Estimates, from a fitted model

Columns: ML-estimated elastic constant C33 [GPa]; ML-estimated bulk modulus [GPa]
CaHf5 | 138 82
TiIn₁.₅₇₆Ga₀.₃₉₄ | 169 90
Ba₀.₉Eu₀.₁BrF | 54 42.2
NdV2GaO8 | 216 110
TaAl₂ | 280 152
RuSi₂ | 369 199
Tm₀.₈Lu₀.₂PO₄ | 376 157
Li₂HfNi₃F₁₂ | 145 82
Fe0.99Mn0.01CO3 | 130 118
Rb₃Cr₂F₉ | 79 36.4
Tl₃SbSe₃ | 30.5 19.2
Mg₀.₉₉Mn₀.₀₁O₂H₂ | 48.8 40.8
ZrZn₂O₄ | 243 160
Rb₃SrBr₅ | 33.4 14.8
Pr₂PtPb₂C₂O₁₀ | 138 93
Na₃SmO₃ (space group P4₂/mnm) | 111 68
CrTa₂ | 344 222
Ca₄TiO₆ | 246 113
HoNi₂Ge₂C | 236 142
Mg₀.₀₂₉Hf₀.₀₂₉Al₀.₉₁₃₇Ga₀.₀₂₈₃N (space group P6₃mc) | 346 195
Ga₁.₉₉Cr₀.₀₁O₃ | 337 190
SrCdB₂BrF₉ | 53 36.1
BrN | 26.7 7.5
SrTi₂ZnO₆ | 273 158
Mn₂ScCN₂ | 328 156
Al₂S₂Se | 63 36.3
lithium potassium molybdate | 44.6 27.0
Ge₀.₁Sb₀.₉ | 53 39.0
GaP₀.₉₉As₀.₀₁O₄ | 103 39.8
gallium vanadate (space group P3₁21) | 103 40.0
Y₄LuPO₁₀ | 264 155
Y₀.₃La₀.₇VO₄ | 232 110